At the ML-r2SCAN+rVV10 shifted to the HSE06 gap level, C14H15IClN3O3 [P-1, #2] shows an absorption coefficient at 589 nm from direct transitions of 0.0 per μm. At the ML-r2SCAN shifted to the HSE06 gap level, BeAl2Se4 [Fd-3m, #227] shows an absorption coefficient at 589 nm from direct transitions of 0.0 per μm. At the ML-r2SCAN shifted to the HSE06 gap level, Ba3Nb6Si4O26 [P-62m, #189] shows an absorption coefficient at 589 nm from direct transitions of 0.0 per μm. At the ML-r2SCAN+rVV10 shifted to the HSE06 gap level, C11H17Cl3O4 [P2_1, #4] shows an absorption coefficient at 589 nm from direct transitions of 0.0 per μm. At the ML-r2SCAN+rVV10 shifted to the HSE06 gap level, C30H24Cl2ZnN4O2 [P-1, #2] shows an absorption coefficient at 589 nm from direct transitions of 0.0 per μm. According to ML-r2SCAN+U+rVV10 shifted to the HSE06 gap, Ca3SnCl8 [R-3m, #166] has an absorption coefficient at 589 nm from direct transitions of 0.0 per μm. At the ML-r2SCAN+rVV10 shifted to the HSE06 gap level, C17H13CuN3O6 [C2] shows an absorption coefficient at 589 nm from direct transitions of 0.0 per μm. At the ML-r2SCAN+rVV10 shifted to the HSE06 gap level, CsPuHBr6 [P1] shows an absorption coefficient at 589 nm from direct transitions of 2.0 per μm.